Estimates, from a fitted model

# ML-estimated mean atomic volume [Å³]; ML-estimated bulk modulus [GPa]; ML-estimated formation enthalpy per atom [eV/atom]; ML-estimated point of fusion [K]; ML-estimated hardness [GPa]
InNa3P2S8 (C2/c) | 23.4, 22.6, -0.85, 890, 1.6
LaMn4Cd8 (I4/mmm) | 20.4, 64, -0.06, 1100, 2.7
YbAu2F12 | 15.03, 18.3, -1.77, 540, 2.0
SrGaSnAs3O12 | 13.84, 66, -1.91, 1400, 5.4
Fe3N2H2O9 | 10.68, 58, -1.02, 800, 2.9
C3H15B9Se | 9.61, 15.4, -0.21, 510, 2.0
CuCs2P2S6 | 27.9, 16.5, -0.82, 820, 1.4
Co5Tm4Si6 | 15.50, 143, -0.77, 1800, 8
SrTeCO5 (Pbca) | 14.39, 47.3, -1.95, 1200, 2.9
Y7Si10 (Cmce) | 20.0, 90, -0.77, 1700, 6.7
CuSr2NO2 | 15.89, 90, -1.81, 1600, 5.5
EuMg2H4 | 13.16, 38.5, -0.40, 940, 3.4
K4H3O2F3 | 15.04, 24.2, -2.08, 710, 1.1
Ca4Si7Co8 | 15.17, 107, -0.56, 1600, 8
La2Ge3N2 | 19.13, 93, -0.97, 1500, 6.0
Rb4P21F | 25.6, 17.6, -0.37, 720, 2.4
Pt2LiF5 | 12.41, 62, -1.62, 910, 2.8
Bi2LaLiCs2O6 | 20.1, 36.4, -1.98, 1200, 2.9
Bi2Cu2NiO6 | 12.72, 73, -1.10, 1300, 4.1
RbTb0.85Y0.15As4O12 | 15.01, 52, -1.98, 1300, 4.8
SnCs2O3 | 21.8, 45.2, -1.87, 1300, 2.6
V6Mn2Sr3K2O21 | 14.71, 60, -2.64, 1300, 4.6
MnRbK2C6N6 | 19.68, 19.7, -0.21, 630, 1.8
C8Na8I2SO2Rh | 20.3, 23.7, -0.68, 930, 2.0